According to ML-r²SCAN with HSE06 band edges, a La₂Ni₃/InGaAs₂(001) stack (remark: this method failed a lab check) has an Ec − EF at the interface of -0.38 eV.
At the ML-r²SCAN with HSE06 band edges level, a ScZn₁₂/F-terminated diamond(001) stack (remark: this method failed a lab check) shows an Ec − EF at the interface of 0.88 eV.
At the ML-r²SCAN with HSE06 band edges level, an Er₃Si₅/c-BN(110) stack (remark: this method failed a lab check; 4f levels left out) shows an Ec − EF at the interface of 2.63 eV.
At the ML-r²SCAN with HSE06 band edges level, Er5Ga3 on SiGe(110) (remark: this method failed a lab check; 4f levels left out) shows an Ec − EF at the interface of 0.54 eV.
At the ML-r²SCAN with HSE06 band edges level, NbNi3 on InAs(001) (remark: this method failed a lab check) shows an Ec − EF at the interface of -0.33 eV.
At the ML-r²SCAN with HSE06 band edges level, a Ti₃Rh₅/β-Ga₂O₃(-201) stack (remark: this method failed a lab check) shows an Ec − EF at the interface of 0.04 eV.
At the ML-r²SCAN with HSE06 band edges level, a HfGe₂/AlGaN₂(000-1) stack (remark: this method failed a lab check) shows an Ec − EF at the interface of 2.18 eV.
At the ML-r²SCAN with HSE06 band edges level, a HfOs/ZnO(10-10) stack (remark: this method failed a lab check) shows an Ec − EF at the interface of -0.23 eV.
According to ML-r²SCAN with HSE06 band edges, V3B2 on InGaP2(110) (remark: this method failed a lab check) has an Ec − EF at the interface of 0.75 eV.
At the ML-r²SCAN with HSE06 band edges level, a V₃Pd/AlN(000-1) stack (remark: this method failed a lab check) shows an Ec − EF at the interface of 2.18 eV.
According to ML-r²SCAN with HSE06 band edges, La3Sn7 on Si(110) (remark: this method failed a lab check) has an Ec − EF at the interface of 0.63 eV.
At the ML-r²SCAN with HSE06 band edges level, a TaRu/GaN(10-10) stack (remark: this method failed a lab check) shows an Ec − EF at the interface of 0.70 eV.
At the ML-r²SCAN with HSE06 band edges level, a Sc₃Si₅/H-terminated diamond(001) stack (remark: this method failed a lab check) shows an Ec − EF at the interface of 4.68 eV.
At the ML-r²SCAN with HSE06 band edges level, a MoNi₄/H-terminated diamond(110) stack (remark: this method failed a lab check) shows an Ec − EF at the interface of 4.90 eV.
According to ML-r²SCAN with HSE06 band edges, an IrSn/GaP(001) stack (remark: this method failed a lab check) has an Ec − EF at the interface of 1.32 eV.
At the ML-r²SCAN with HSE06 band edges level, a LaIr₅/4H-SiC(0001) stack (remark: this method failed a lab check) shows an Ec − EF at the interface of 1.37 eV.